Predictions of a model fitted to DFT for known or invented materials (not simulated directly)

With ML-r²SCAN, we obtain for MgCO3·5H2O [#1] (remark: without LO-TO splitting) a highest phonon wavenumber at q = 0 (without LO–TO splitting) of 3636 1/cm.